Estimates for ideal, clean interfaces

With ML-predicted r2SCAN+rVV10, we obtain for the Nb2B3 (010)/Ti (10-10) interface a work of interfacial separation of 4.42 J/m².

Calculations on the Au (100)/Cs2ZrCl6 (100) interface with ML-predicted r2SCAN+rVV10 (remark: this method failed a lab check: work of separation) yield a work of interfacial separation of 0.23 J/m².

Calculations on P4/mmm Sr2Nb5O9(001) on Cmcm ZrSi2(010) with ML-predicted r2SCAN+rVV10 yield a work of interfacial separation of 1.96 J/m².

Calculations on the Cr2AlC (10-10)/Ni3Sn4 (001) interface with ML-predicted r2SCAN+rVV10 yield a work of interfacial separation of 1.78 J/m².

Calculations on P63/mcm Ta5N6(10-10) on Pmc21 AlGaN2(100) [wurtzite (11-20)] with ML-predicted r2SCAN+rVV10 (remark: this method failed a lab check: work of separation) yield a work of interfacial separation of 3.22 J/m².

With ML-predicted r2SCAN+rVV10, we obtain for P63/mmc C(0001) on P63/mmc MoSe2(0001) (remark: this method failed a lab check: work of separation) a work of interfacial separation of 0.37 J/m².

With ML-predicted r2SCAN+rVV10, we obtain for Imma BaAg2(011) on F-43m CdS(110) (remark: this method failed a lab check: work of separation) a work of interfacial separation of 1.07 J/m².

Calculations on the IrO2 (100)/cubic LaAlO3 (110) interface with ML-predicted r2SCAN+rVV10 (remark: this method failed a lab check: work of separation) yield a work of interfacial separation of 3.24 J/m².

Calculations on Pnma Ca2Si(100) on Fm-3m GeTe(100) with ML-predicted r2SCAN+rVV10 yield a work of interfacial separation of 1.28 J/m².

Calculations on P41212 Ti5Si4(001) on P63/mmc TiSe(10-10) with ML-predicted r2SCAN+rVV10 yield a work of interfacial separation of 2.4 J/m².

Calculations on the Ta2Si (211)/Pt2Si (101) interface with ML-predicted r2SCAN+rVV10 yield a work of interfacial separation of 3.53 J/m².

Calculations on the Ho (0001)/AlNbO4 (110) interface with ML-predicted r2SCAN+rVV10 (remark: this method failed a lab check: work of separation) yield a work of interfacial separation of 2.33 J/m².